These calculated values have been blurred a little, so none is exact

crystal & symmetry & system & method & remark & result \\
\hline
m-HfO2 & - & nearest-neighbor pair of Mg in place of one Hf atom and La replacing a Hf atom & approximate HSE06 & the host may rearrange around La_Hf–Mg_Hf(0) & charge-neutral pair binding energy 1.05 eV \\
α-quartz SiO2 & - & Ge on Si's site next to interstitial O & approximate HSE06 & - & neutral complex dissociation energy 0.16 eV \\
theta-Al2O3 & - & Ga replacing an Al atom paired with a V_Al vacancy & approximate HSE06 & - & binding energy in the neutral charge state -0.3 eV \\
4H-SiC & - & extra, interstitial H atom beside P substituting for C & approximate HSE06 & - & equilibrium binding energy at the conduction band's bottom 1.17 eV \\
HfZrO4 & Pc & first-neighbour pair formed by a single Y atom replacing Zr and Y at a site normally held by Hf, an ordered alloy & approximate HSE06 & - & association energy for Y_Hf(0) + Y_Zr(0) → Y_Hf–Y_Zr(0) 0.88 eV \\
w-AlN & - & N at an interstitial site in the first coordination shell of Ga on the Al sublattice & approximate HSE06 & - & binding energy (positive if they attract) (Ga_Al(0) + N_i(+2) → Ga_Al–N_i(+2)) 0.4 eV \\
monoclinic ZrO2 & - & hafnium atom occupying a zirconium site next to lanthanum on the zirconium site & approximate HSE06 & the host may rearrange around Hf_Zr–La_Zr(+1); the host may rearrange around La_Zr(+1) & binding energy (positive if they attract) (Hf_Zr(0) + La_Zr(+1) → Hf_Zr–La_Zr(+1)) -0.04 eV \\
silicon & - & Bi on Si's site next to interstitial F & approximate HSE06 & - & binding energy for Bi_Si(+1) + F_i(+1) → Bi_Si–F_i(+2) -0.4 eV \\
wurtzite GaN & - & F on N's site next to a vacancy of Ga & approximate HSE06 & - & binding energy (positive if they attract) (F_N(+2) + v_Ga(-2) → F_N–v_Ga(0)) 3.17 eV \\